Compound & Theory & Remark & Result \\
\hline
junction between Al0.75In0.25N and Ga0.5Al0.5N grown on GaN(10−10) & ML-HSE06 + spin-orbit coupling & this method failed a lab check & valence band lineup (In0.25Al0.75N measured from Al0.5Ga0.5N) 0.04 eV \\
junction between Ga0.375In0.625Sb and InAs grown on In0.75Al0.25As(001) & ML-HSE06 + spin-orbit coupling & this method failed a lab check & valence band lineup (In0.625Ga0.375Sb measured from InAs) 0.89 eV \\
junction between Ga0.3125Al0.6875P and Al0.875Ga0.125As0.75Sb0.25 grown on GaAs(001) & ML-HSE06 + spin-orbit coupling & this method failed a lab check & valence band lineup (Al0.6875Ga0.3125P measured from Al0.875Ga0.125As0.75Sb0.25) -0.72 eV \\
In0.3125Ga0.6875N/Al0.5Ga0.5N on AlN(10−10) & ML-HSE06 + spin-orbit coupling & this method failed a lab check & valence band lineup (In0.3125Ga0.6875N measured from Al0.5Ga0.5N) 0.83 eV \\
junction between Ga0.5In0.5Sb and Ga0.125In0.875P grown on GaSb(110) & ML-HSE06 + spin-orbit coupling & this method failed a lab check & valence band lineup (In0.5Ga0.5Sb measured from In0.875Ga0.125P) 0.99 eV \\
AlSb/InAs0.1875P0.8125 on AlSb(001) & ML-HSE06 + spin-orbit coupling & this method failed a lab check & valence band lineup (AlSb measured from InAs0.1875P0.8125) 0.27 eV \\
Cd0.3125Mg0.6875S/MgSe on InAs(001) & ML-HSE06 + spin-orbit coupling & this method failed a lab check & valence band lineup (Cd0.3125Mg0.6875S measured from MgSe) -0.15 eV \\
junction between In0.375Al0.625Sb0.6875P0.3125 and GaP0.625As0.375 grown on GaAs(001) & ML-HSE06 + spin-orbit coupling & this method failed a lab check & valence band lineup (In0.375Al0.625Sb0.6875P0.3125 measured from GaAs0.375P0.625) 0.75 eV \\
junction between InAs and Ga0.875Al0.125As grown on In0.125Al0.875As(001) & ML-HSE06 + spin-orbit coupling & this method failed a lab check & valence band lineup (InAs measured from Al0.125Ga0.875As) 0.32 eV \\
junction between In0.3125Al0.375Ga0.3125N and In0.0625Al0.0625Ga0.875N grown on GaN(10−10) & ML-HSE06 + spin-orbit coupling & this method failed a lab check & valence band lineup (In0.3125Al0.375Ga0.3125N measured from In0.0625Al0.0625Ga0.875N) 0.03 eV \\
junction between In0.625Ga0.375As0.375P0.625 and Ga0.75In0.25P grown on GaAs(001) & ML-HSE06 + spin-orbit coupling & this method failed a lab check & valence band lineup (In0.625Ga0.375As0.375P0.625 measured from In0.25Ga0.75P) 0.24 eV \\
junction between In0.5625Ga0.4375As0.1875Sb0.8125 and InSb0.25As0.75 grown on GaSb(001) & ML-HSE06 + spin-orbit coupling & this method failed a lab check & valence band lineup (In0.5625Ga0.4375As0.1875Sb0.8125 measured from InAs0.75Sb0.25) 0.36 eV \\
InP/Si0.8125Ge0.125Sn0.0625 on Ge(110) & ML-HSE06 + spin-orbit coupling & this method failed a lab check & valence band lineup (InP measured from Si0.8125Ge0.125Sn0.0625) -0.28 eV \\
GaP/Al0.3125Ga0.6875P on Al0.0625Ga0.9375P(001) & ML-HSE06 + spin-orbit coupling & this method failed a lab check & valence band lineup (GaP measured from Al0.3125Ga0.6875P) 0.19 eV \\
junction between In0.3125Ga0.6875As0.75Sb0.25 and In0.0625Al0.3125Ga0.625As grown on In0.75Al0.25As(110) & ML-HSE06 + spin-orbit coupling & this method failed a lab check & valence band lineup (In0.3125Ga0.6875As0.75Sb0.25 measured from In0.0625Al0.3125Ga0.625As) 0.26 eV \\
junction between Si0.8125Ge0.125Sn0.0625 and Ge0.125Si0.875 grown on Si(001) & ML-HSE06 + spin-orbit coupling & this method failed a lab check & valence band lineup (Si0.8125Ge0.125Sn0.0625 measured from Si0.875Ge0.125) 0.26 eV \\